Output of a DFT surrogate (not calculations)

Task: estimate the ML-DFT-r2SCAN result for amorphous Zr78Al22 (remark: a learned potential made the glass; the modulus is about 15% above a fully relaxed glass's).
Answer: modulus of elasticity in tension 85 GPa

Task: estimate the ML-DFT-r2SCAN result for La<sub>3</sub>CuGeS<sub>7</sub> (P6<sub>3</sub>).
Answer: estimated band gap 2.01 eV

Task: estimate the ML model of a dielectric-dependent hybrid + SOC result for the β-AlIn<sub>0.5</sub>Ga<sub>0.5</sub>O<sub>3</sub>/β-Al<sub>1.25</sub>In<sub>0.5</sub>Ga<sub>0.25</sub>O<sub>3</sub> heterojunction, coherently strained to (001)-oriented β-Al<sub>0.25</sub>In<sub>0.25</sub>Ga<sub>1.5</sub>O<sub>3</sub> (remark: this method failed a lab check).
Answer: ΔE<sub>c</sub> (β-Al<sub>1.25</sub>In<sub>0.5</sub>Ga<sub>0.25</sub>O<sub>3</sub> relative to β-AlIn<sub>0.5</sub>Ga<sub>0.5</sub>O<sub>3</sub>) 0.31 eV

Q: What does ML-HSE06 + SOC give for the GaAs<sub>0.375</sub>Sb<sub>0.625</sub>/GaAs<sub>0.5</sub>Sb<sub>0.5</sub> heterojunction, coherently strained to (001)-oriented In<sub>0.25</sub>Al<sub>0.75</sub>Sb (remark: this method failed a lab check)?
A: The ΔE<sub>c</sub> (GaAs<sub>0.5</sub>Sb<sub>0.5</sub> relative to GaAs<sub>0.375</sub>Sb<sub>0.625</sub>) is -0.03 eV.

Q: What does ML-DFT-r2SCAN give for a CaGd<sub>2</sub>CdO<sub>8</sub>(11-1) slab (P2<sub>1</sub>/c) (from the bulk band edges)?
A: The IP is 5.31 eV.

Q: What does ML-r2SCAN with HSE06 band edges give for the point defect Sb<sub>i</sub> in ordered Sn<sub>0.5</sub>Ge<sub>0.5</sub>Sb (I-42d) (at the chemical potential limit most favorable to the defect) (remark: further charges may be stable)?
A: The defect formation energy at mid-gap is 2.04 eV.

Task: estimate the ML-DFT-r2SCAN result for Cu<sub>3</sub>MgSn<sub>2</sub> (Imma).
Answer: shear modulus of elasticity 37.0 GPa

Task: estimate the ML-HSE06 + SOC result for the AlAs<sub>0.9375</sub>Sb<sub>0.0625</sub>/Al<sub>0.125</sub>Ga<sub>0.875</sub>As heterojunction, coherently strained to (001)-oriented GaAs (remark: this method failed a lab check).
Answer: ΔE<sub>v</sub> (AlAs<sub>0.9375</sub>Sb<sub>0.0625</sub> relative to Al<sub>0.125</sub>Ga<sub>0.875</sub>As) -0.34 eV

Q: What does ML-r2SCAN+rVV10 give for Nb<sub>2</sub>O<sub>5</sub> (100) covered by K (110) (remark: this method failed a lab check)?
A: The interfacial cleavage energy is 1.08 J m⁻².

Q: What does ML-DFT-HSE06 give for TiV<sub>3</sub>N<sub>4</sub> (Pm-3m)?
A: The estimated band gap is 0.00 eV.

Task: estimate the ML-DFT-r2SCAN result for a CaTl/HfO<sub>2</sub> stack (remark: a learned potential made the glass).
Answer: rigid work of separation 2.42 J m⁻²

Task: estimate the ML-DD-r2SCANH with spin-orbit coupling result for SbF<sub>5</sub> (I4/m).
Answer: estimated band gap 9.89 eV

Task: estimate the ML-DFT-r2SCAN result for a Sr(OH)Cl(101) slab (Pnma) (from the bulk band edges).
Answer: IP 6.95 eV

Task: estimate the ML-r2SCAN+U and HSE06 result for Pu<sub>2</sub>O(NO<sub>4</sub>)<sub>2</sub> (Cmce).
Answer: high-frequency relative permittivity 3.03

Q: What does ML-r2SCAN+rVV10 give for F-43m ZnTe(111)B on Pnma MoO3(100) (remark: this method failed a lab check)?
A: The work of separation (WoS) is 0.35 J m⁻².

Q: What does ML-HSE06 + SOC give for In0.6875Ga0.3125As/In0.4375Al0.4375Ga0.125As on InP(001) (remark: this method failed a lab check)?
A: The ΔE<sub>c</sub> (In<sub>0.4375</sub>Al<sub>0.4375</sub>Ga<sub>0.125</sub>As relative to In<sub>0.6875</sub>Ga<sub>0.3125</sub>As) is 0.55 eV.